# Predictions of a model fitted to DFT (not first-principles results)

[ML-r²SCAN] Rh3Ni15Sc4MgLa5 (Cm): visible light transmittance of a 10 nm film = 21.3 %
[ML-r²SCAN] GaPd5Ti2B2 (P4/mbm): visible light transmittance of a 10 nm film = 25.3 %
[ML-r²SCAN] Pt2CuSn (F-43m): visible light transmittance of a 10 nm film = 41.1 %
[ML-r²SCAN] AgRh2Mg6 (P-3m1): visible light transmittance of a 10 nm film = 32.1 %
[ML-r²SCAN] La2N3 (I-43d): visible light transmittance of a 10 nm film = 69.8 %
[ML-r²SCAN] CuSc2As (Amm2): visible light transmittance of a 10 nm film = 33.7 %
[ML-r²SCAN] GaY4C2S (P-6m2): visible light transmittance of a 10 nm film = 44.4 %
[ML-r²SCAN] Co4ReIn3 (Immm): visible light transmittance of a 10 nm film = 19.3 %
[ML-r²SCAN] RhMgCaSi (Cmc2_1): visible light transmittance of a 10 nm film = 38.5 %
[ML-r²SCAN] Ta6SGe (Pm-3): visible light transmittance of a 10 nm film = 16.0 %
[ML-r²SCAN] Ba2Pd3InSn4 (C2/m): visible light transmittance of a 10 nm film = 36.7 %
[ML-r²SCAN] RhMn3Hf4 (Pmmm): visible light transmittance of a 10 nm film = 24.0 %
[ML-r²SCAN] Mg2Pd4Ag3 (C2/m): visible light transmittance of a 10 nm film = 33.5 %
[ML-r²SCAN] Al2La (I4/mcm): visible light transmittance of a 10 nm film = 18.8 %
[ML-r²SCAN] ZnGa3Ba4 (P4/mmm): visible light transmittance of a 10 nm film = 33.9 %
[ML-r²SCAN] Al3NiCa (Immm): visible light transmittance of a 10 nm film = 25.8 %
[ML-r²SCAN] RhCo4Sc (F-43m): visible light transmittance of a 10 nm film = 20.7 %
[ML-r²SCAN] LaMg2InGe (Pm): visible light transmittance of a 10 nm film = 20.6 %
[ML-r²SCAN] Sn4SrZn2 (R-3m): visible light transmittance of a 10 nm film = 18.9 %
[ML-r²SCAN] CuHf3 (Cmmm): visible light transmittance of a 10 nm film = 22.4 %
[ML-r²SCAN] CaPd3CuB (P6/mmm): visible light transmittance of a 10 nm film = 25.1 %
[ML-r²SCAN] Cr2SmB2 (I4mm): visible light transmittance of a 10 nm film = 22.4 %
[ML-r²SCAN] Cu12Y4La9Ge8 (Fm-3m): visible light transmittance of a 10 nm film = 25.0 %
[ML-r²SCAN] YSr2Ba (F-43m): visible light transmittance of a 10 nm film = 46.2 %